These calculated values have been blurred a little, so none is exact

{"compound": "MgO", "system": "mobile interstitial Ag with charge +1, rock-salt", "method": "approximate r2SCAN", "migration barrier (in all three dimensions) [eV]": 0.15}
{"compound": "h-BN", "system": "oxygen atom occupying a nitrogen site next to oxygen replacing a nitrogen atom", "method": "approximate HSE06", "stabilization energy of the pair in O_N(0) + O_N(+1) → O_N–O_N(+1) [eV]": -0.28}
{"compound": "bixbyite Sc2O3", "system": "Zr substituting for Sc next to a vacant O site", "method": "approximate HSE06", "ε(+3/+2) − E_V [eV]": 3.11}
{"compound": "zinc-blende SiGe", "space_group": "F-43m", "system": "C_Si-Sb_Si pair, an ordered alloy", "method": "approximate HSE06", "remark": "C_Si–Sb_Si(+1) can rearrange into a lower defect; C_Si(0) can rearrange into a lower defect", "binding energy in the neutral charge state [eV]": 0.62}
{"compound": "wurtzite GaN", "system": "complex of the V_N defect and Sc at a site normally held by Ga at nearest-neighbour separation", "method": "approximate HSE06", "ε(0/-1) referenced to the valence band edge [eV]": 2.8}
{"compound": "4H-SiC", "system": "Cl at a site normally held by C as a nearest neighbour of one Al atom in place of a host Si atom", "method": "approximate HSE06", "pair binding energy at total charge -2 [eV]": 0.94}
{"compound": "bulk 2H-MoS2", "system": "Cl on the S site next to F at a S site", "method": "approximate HSE06", "charge-conserving binding energy for Cl_S(0) + F_S(-1) → Cl_S–F_S(-1) [eV]": 0.67}
{"compound": "diamond cubic Si", "space_group": "Fd-3m", "system": "Au_Si-O_i complex", "method": "approximate HSE06", "binding energy of the -1 complex [eV]": 0.56}
{"compound": "zinc-blende ZnSe", "space_group": "F-43m", "system": "N on the Se sublattice immediately neighbouring Li substituting for Zn", "method": "approximate HSE06", "binding energy of the -2 complex [eV]": -0.56}
{"compound": "o-HfO2", "space_group": "Pca21", "system": "O monovacancy adjacent to Sc occupying one Hf site", "method": "approximate HSE06", "fixed-charge binding energy (q = +2) [eV]": 0.76}
{"compound": "Hf0.5Zr0.5O2 in hafnia's polar orthorhombic form, with Hf and Zr in alternate (001) planes", "system": "complex of substitutional Ga on the Hf sublattice and substitutional Y on the Hf sublattice", "method": "approximate HSE06", "remark": "the host may rearrange around Ga_Hf–Y_Hf(0)", "binding energy, neutral complex from neutral partners [eV]": 0.59}
{"compound": "wurtzite AlN", "system": "zinc in place of one aluminum atom beside titanium replacing an aluminum atom", "method": "approximate HSE06", "binding energy (positive if they attract) (between neutral defects) [eV]": 3.08}
{"compound": "wurtzite ZnO", "system": "substitutional Ag on the Zn sublattice paired with the O vacancy", "method": "approximate HSE06", "energy gain upon Ag_Zn(-1) + v_O(0) → Ag_Zn–v_O(-1) [eV]": 1.95}
{"compound": "cubic Y2O3", "space_group": "Ia-3", "system": "first-neighbour pair formed by the H interstitial and O at an interstitial site", "method": "approximate HSE06", "ε(+1/-1) referenced to the valence band edge [eV]": 1.44}
{"compound": "zinc-blende ZnS", "system": "-2 state of the O interstitial", "method": "approximate r2SCAN", "migration energy (in all three dimensions) [eV]": 1.88}
{"compound": "GeO2", "system": "F interstitial with charge +1, α-quartz", "method": "approximate r2SCAN", "migration enthalpy (along [0 0 1]) [eV]": 0.81}